Machine-learning estimates, not calculations

formula, functional, remark, work of separation [J/m²]
P-4m2 AlInAs2(100) [zincblende (110)] on P63mc InN(11-20), estimated r²SCAN+rVV10, -, 1.6
δ-NbN(100) deposited on rhombohedral La₂GeI₂(0001), estimated r²SCAN+rVV10, this method failed a lab check: work of separation, 0.5
hexagonal TaSi₂(101̄0) deposited on β-Mn-type Mo₃Al₂C(110), estimated r²SCAN+rVV10, -, 4.4
CrB-type NiB(111) deposited on cubic LaPd₃(100), estimated r²SCAN+rVV10, -, 3.2
hexagonal GaN(101̄0) deposited on antifluorite Be₂C(111), estimated r²SCAN+rVV10, -, 2.7
hexagonal LaGa₂(0001) deposited on orthorhombic Co₂Si(001), estimated r²SCAN+rVV10, -, 3.3
AuCu3-type TmIn₃(110) deposited on CsCl-type TbZn(111), estimated r²SCAN+rVV10, -, 2.4
CsCl-type NdCd(110) deposited on fcc Ag(111), estimated r²SCAN+rVV10, -, 2